{"formula": "thallium gallium fluoride (TlGa3F10)", "sg": "Pmma, no. 51", "xc": "ML-r2SCAN", "formation energy [eV/atom]": -2.79}
{"formula": "lithium zinc tin sulfide (Li2ZnSnS4)", "sg": "Pmn21, no. 31", "case": "neutral sulfur monovacancy (V_S), S-rich", "xc": "ML-r2SCAN+rVV10", "ΔE_f [eV]": 2.00}
{"formula": "intermetallic Au3Co", "sg": "P63mc, no. 186", "xc": "ML-r2SCAN", "bulk elastic modulus [GPa]": 147}
{"formula": "InOF", "sg": "Cmcm, no. 63", "xc": "ML-r2SCAN+U+rVV10 and HSE06", "total (electronic + ionic) dielectric constant": 8.5}